Estimates, from a fitted model

Columns: ML-estimated energy gap [eV]; ML-estimated highest optical mode frequency [meV]; ML-estimated isotropic shear modulus [gigapascals]
Eu$_{3}$Li$_{6}$Mg$_{6}$Sb$_{10}$Sm$_{2}$ = 0.51 37.7 28.2
LiFeS2 = 1.19 51.1 15.6
EuNaS$_{4}$Si = 1.88 66.1 15.7
Cs$_{2}$S$_{8}$Sn$_{3}$Zn = 2.77 50.2 11.7
IO$_{3}$ScSe = 3.62 98.5 21.1
Li2EuSiS4 = 2.68 65.0 25.5
FeSe$_{0.25}$S$_{0.75}$ = 0.83 45.5 27.6
GaP$_{3}$O$_{9}$ (gallium metaphosphate) = 7.30 162 29.8
Sr2EuP2 = 1.12 27.0 27.3
Ba$_{2}$CoO$_{6}$Sb = 1.74 88.7 60
Rb2RuF6 = 2.22 74.1 12.4
SrMoO0.9S2.1 = 0.78 80.4 44.1
Cd5Cl2O4 = 2.81 60.5 23.5
Al$_{1.4}$Ga$_{0.6}$O$_{3}$ = 7.17 100 126
CuIr$_{4}$K$_{2}$S$_{10}$Sn = 1.01 49.5 30.7
RbSe2 = 1.57 32.6 7.3
C$_{0.98}$Si$_{0.02}$ = 5.04 171 483
InLiSeTe = 2.16 42.4 12.7
AgGdTe$_{2}$ [R$\bar{3}$m] = 1.08 19.1 20.9
La$_{2}$O$_{4}$Zn = 4.18 75.4 55
Pb$_{0.87}$Sr$_{0.13}$S = 1.09 23.5 27.7
Sn$_{0.38}$Ca$_{0.62}$S = 2.09 35.7 31.8
Ag$_{3}$In$_{3}$PdSe$_{7}$ = 0.95 28.1 15.6
K$_{2}$NiS$_{15}$ = 1.81 67.7 7.9
GaN$_{0.8}$As$_{0.2}$ = 1.93 79.4 90
Cu2.03Cd1.04Ge0.66Si0.31Se4 = 1.43 47.8 23.7
HoV$_{0.1}$P$_{4.9}$O$_{14}$ = 4.17 171 31.5
CaF$_{4}$Hg$_{2}$ = 3.19 50.9 16.4
Na$_{2}$PdS$_{3}$ = 1.43 49.3 16.6
SnO$_{1.94}$Te$_{0.06}$ = 3.49 95.5 93
ordered Hg$_{0.75}$Mg$_{0.25}$Te [I$\bar{4}$2m] = 0.42 31.1 13.8
Cs2Zn3Te4 = 2.71 25.2 12.1